trigonal Co₂In₄O₉ in P3̄c1, no. 165, hydrogen interstitial defect by ML-r2SCAN, against HSE06's band edges → defect's deepest level, from the nearer band edge 0.74 eV